Surrogate-model predictions

Formula, System, Functional, Binding energy of the complex for (Sr(Si)-V(Si))^3- formed from Sr(Si)^2- + V(Si)^- (isolated defects minus complex) [eV]
alpha-quartz SiO2, Si vacancy paired with a Sr-for-Si substitution, ML-estimated HSE06, 2.51